Machine-learning estimates, not calculations

Calculations on R-3c LaCuO3(11-20) on Pm-3m TmTl(110) with ML-r2SCAN+rVV10 yield a work of separation of 4.64 J/m².

With ML-r2SCAN+rVV10, we obtain for tetragonal CuMnAs (100) grown on hexagonal cadmium sulfide (11$\bar{2}$0) (remark: this method failed a lab check: work of separation) a work of separation of 0.96 J/m².

With ML-r2SCAN+rVV10, we obtain for orthorhombic lanthanum lutetium oxide (001) grown on cubic scandium fluoride (110) a work of separation of 1.99 J/m².

Calculations on tetragonal Sr$_3$Ti$_2$O$_7$ (001) grown on rhombohedral neodymium aluminate (01$\bar{1}$2) with ML-r2SCAN+rVV10 yield a work of separation of 1.36 J/m².

Calculations on F-43m ZnSe(110) on Fm-3m LuN(100) with ML-r2SCAN+rVV10 yield a work of separation of 0.53 J/m².

With ML-r2SCAN+rVV10, we obtain for orthorhombic Y$_3$Ge$_4$ (001) grown on rhombohedral Ca$_2$PI (0001) (remark: this method failed a lab check: work of separation) a work of separation of 0.37 J/m².

Calculations on Fd-3m LiGa(110) on I-42d AgInSe2(101) with ML-r2SCAN+rVV10 (remark: this method failed a lab check: work of separation) yield a work of separation of 1.21 J/m².

With ML-r2SCAN+rVV10, we obtain for Pm-3m HoMg(110) on Pm-3m HfRu(111) a work of separation of 3.46 J/m².

Calculations on hexagonal nickel nitride (0001) grown on orthorhombic barium titanate (010) with ML-r2SCAN+rVV10 (remark: this method failed a lab check: work of separation) yield a work of separation of 1.43 J/m².

Calculations on orthorhombic YGe (001) grown on hexagonal nickel arsenide (10$\bar{1}$0) with ML-r2SCAN+rVV10 yield a work of separation of 1.82 J/m².

With ML-r2SCAN+rVV10, we obtain for Pm-3m LaZn(110) on Fm-3m HoS(100) a work of separation of 1.36 J/m².

Calculations on a tin (100)/FeSi-structured rhodium silicide (110) stack with ML-r2SCAN+rVV10 (remark: this method has passed no lab check, and failed one on pairs that react) yield a work of separation of 1.52 J/m².

With ML-r2SCAN+rVV10, we obtain for tetragonal diiron boride (101) grown on hexagonal strontium (10$\bar{1}$1) a work of separation of 2.03 J/m².

Calculations on Im-3m Cr(110) on P4/mbm KAlF4(001) with ML-r2SCAN+rVV10 (remark: this method failed a lab check: work of separation) yield a work of separation of 0.11 J/m².

Calculations on monoclinic hafnium tritelluride (001) grown on rhombohedral KSmS$_2$ (10$\bar{1}$4) with ML-r2SCAN+rVV10 (remark: this method failed a lab check: work of separation) yield a work of separation of 0.37 J/m².

Calculations on Pnnm Pd2B(010) on I4/mcm Ta2Ni(211) with ML-r2SCAN+rVV10 yield a work of separation of 4.61 J/m².

Calculations on trigonal SrMg$_2$Bi$_2$ (0001) grown on indium monoselenide (0001) (P$\bar{6}$m2) with ML-r2SCAN+rVV10 yield a work of separation of 0.34 J/m².

Calculations on cubic indium monotelluride (100) grown on orthorhombic Sr$_3$As$_4$ (010) with ML-r2SCAN+rVV10 (remark: this method failed a lab check: work of separation) yield a work of separation of 0.64 J/m².

With ML-r2SCAN+rVV10, we obtain for hexagonal zirconium monotelluride (10$\bar{1}$1) grown on cubic Co$_2$MnGa (111) a work of separation of 3.44 J/m².

With ML-r2SCAN+rVV10, we obtain for hexagonal zirconium (10$\bar{1}$0) grown on hexagonal beryllium (0001) a work of separation of 3.52 J/m².

With ML-r2SCAN+rVV10, we obtain for a ruthenium aluminide (110)/tantalum nitride (110) (rock salt type) stack (remark: this method has passed no lab check, and failed one on pairs that react) a work of separation of 4.24 J/m².

With ML-r2SCAN+rVV10, we obtain for a sodium (110)/hafnium oxide (110) (polar orthorhombic hafnia type) stack (remark: this method failed a lab check: a work of adhesion's change between two substrates) a work of separation of 0.86 J/m².

With ML-r2SCAN+rVV10, we obtain for cubic SrTl (111) grown on cubic barium fluoride (111) (remark: this method failed a lab check: work of separation) a work of separation of 0.5 J/m².

With ML-r2SCAN+rVV10, we obtain for orthorhombic CaPtO$_3$ (110) grown on tetragonal Ba$_2$ZrO$_4$ (001) a work of separation of 1.08 J/m².

Calculations on Fd-3m C(100) on P-3m1 MgCl2(0001) with ML-r2SCAN+rVV10 yield a work of separation of 0.29 J/m².

Calculations on P63/mmc Er(0001) on Pm-3m TiIr3(111) with ML-r2SCAN+rVV10 yield a work of separation of 4.36 J/m².

With ML-r2SCAN+rVV10, we obtain for cubic Mo$_3$Ga (111) grown on cubic niobium (110) a work of separation of 4.55 J/m².

With ML-r2SCAN+rVV10, we obtain for hexagonal tungsten mononitride (0001) grown on cubic lithium (111) a work of separation of 4.85 J/m².

Calculations on tetragonal zirconia (001) grown on monoclinic HZO (001) [ferroelectric hafnia (100)] with ML-r2SCAN+rVV10 yield a work of separation of 3.43 J/m².

Calculations on cubic VRh$_3$ (110) grown on hexagonal LaCu$_2$ (10$\bar{1}$1) with ML-r2SCAN+rVV10 yield a work of separation of 3.6 J/m².

Calculations on cubic holmium monosulfide (100) grown on monoclinic arsenic telluride (001) with ML-r2SCAN+rVV10 (remark: this method failed a lab check: work of separation) yield a work of separation of 0.94 J/m².

With ML-r2SCAN+rVV10, we obtain for cubic TbHg (111) grown on cubic sodium (110) a work of separation of 0.96 J/m².